Neural-network predictions.

ML-HSE run on amorphous Al75Ge15Sr7Sc3 oxide (remark: a learned potential made the glass) finished: estimated Eg (with band tails) = 5.01 eV